Surrogate-model predictions

| crystal | symmetry | system | method | result |
|---|---|---|---|---|
| α-Al2O3 | - | nearest-neighbor pair of C at an Al site and Br replacing an O atom | ML-predicted HSE06 | complex binding energy, Br_O(-1) + C_Al(-3) → Br_O–C_Al(-4) 4.93 eV |
| zinc-blende GaP | - | C substituting for P as a nearest neighbour of substitutional O on the P site | ML-estimated HSE06 | binding energy evaluated at the valence band's top 0.5 eV |
| zinc-blende GaSb | F-43m | Br_Sb-Mo_Ga complex | ML-estimated HSE06 | association energy for Br_Sb(0) + Mo_Ga(0) → Br_Sb–Mo_Ga(0) 0.74 eV |
| hexagonal La2O3 | - | P on La's site next to Y on La's site | surrogate HSE06 | binding energy (positive if they attract) (P_La(-2) + Y_La(0) → P_La–Y_La(-2)) 0.23 eV |
| β-Ga2O3 | - | Si_O-Cu_i complex | surrogate HSE06 | neutral-state association energy 1.9 eV |
| rutile GeO2 | - | Li occupying one Ge site and the Ca_Ge substitutional defect on neighbouring sites | ML-HSE06 | binding energy, neutral complex from neutral partners 2.43 eV |
| crystalline InGaZnO4, with Ga and Zn ordered in rows | - | La on Zn's site next to Sn on In's site | ML-estimated HSE06 | binding energy for E_F pinned at the valence band's top -0.23 eV |
| α-quartz SiO2 | - | nearest-neighbor pair of Li substituting for Si and Ga replacing a Si atom | surrogate HSE06 | reaction energy gain for Ga_Si(-1) + Li_Si(-3) → Ga_Si–Li_Si(-4) -2.31 eV |
| cubic Y2O3 | - | Fe_Y substitutional defect in the first coordination shell of W on the Y sublattice | ML-estimated HSE06 | binding energy of the complex formed via Fe_Y(0) + W_Y(+1) → Fe_Y–W_Y(+1) 0.79 eV |
| tetragonal rutile SnO2 | - | nearest-neighbor pair of interstitial Cl and Y substituting for Sn | ML-HSE06 | binding energy for Y_Sn(-1) + Cl_i(+1) → Y_Sn–Cl_i(0) 0.95 eV |
| zinc-blende GaAs | - | substitutional Se on the As site directly beside Fe at a site normally held by Ga | ML-estimated HSE06 | binding energy (positive if they attract) (Fe_Ga(-1) + Se_As(+1) → Fe_Ga–Se_As(0)) 0.62 eV |
| h-BN | P63/mmc | Y_B-N_i pair | surrogate HSE06 | pair binding energy (Y_B(0) + N_i(0) → Y_B–N_i(0)) 1.51 eV |
| wurtzite AlN | - | C on Al's site next to Ca on Al's site | estimated HSE06 | binding energy for C_Al(-3) + Ca_Al(-1) → C_Al–Ca_Al(-4) -0.57 eV |
| zinc-blende CdTe | F-43m | Be at a site normally held by Cd with Nb on the Cd sublattice as its nearest neighbour | ML-HSE06 | fixed-charge binding energy (q = 0) 0.02 eV |
| rock-salt MgO | - | Y_Mg-H_i complex | surrogate HSE06 | binding energy evaluated at mid-gap -0.42 eV |
| diamond-cubic Ge | Fd-3m | complex of S at a Ge site and Zn in place of one Ge atom | estimated HSE06 | reaction energy gain for S_Ge(+2) + Zn_Ge(-2) → S_Ge–Zn_Ge(0) 1.73 eV |
| m-ZrO2 | - | Sn occupying one Zr site paired with one Ti atom in place of a host Zr atom at nearest-neighbour distance | ML-HSE06 | reaction energy gain for Sn_Zr(0) + Ti_Zr(0) → Sn_Zr–Ti_Zr(0) 0.11 eV |
| wurtzite ZnO | P63mc | B_Zn-Sn_Zn complex | ML-estimated HSE06 | binding energy of the +3 complex -0.62 eV |
| silicon | - | C_i defect adjacent to a single Mn interstitial | estimated HSE06 | binding energy (positive if they attract) (between neutral defects) 2.25 eV |
| bixbyite In2O3 | - | Ge_In substitution next to a K_i interstitial | estimated HSE06 | association energy for Ge_In(+1) + K_i(+1) → Ge_In–K_i(+2) -0.14 eV |
| ferroelectric orthorhombic HfO2 | - | nearest-neighbor pair of Ta substituting for Hf and Na on the Hf site | ML-estimated HSE06 | binding energy (positive if they attract) (Na_Hf(-3) + Ta_Hf(-3) → Na_Hf–Ta_Hf(-6)) -1.07 eV |
| 4H-SiC | - | Cl in place of one C atom paired with Sc substituting for Si | surrogate HSE06 | binding energy when E_F lies at mid-gap 2.28 eV |
| zinc-blende SiGe | F-43m | nearest-neighbor pair of a V_Si vacancy and lanthanum on the germanium site, an ordered alloy | ML-HSE06 | complex binding energy with E_F at mid-gap 2.42 eV |
| wurtzite GaN | - | first-neighbour pair formed by the Hf_Ga substitutional defect and As substituting for N | ML-HSE06 | binding energy with pair and constituents neutral -0.17 eV |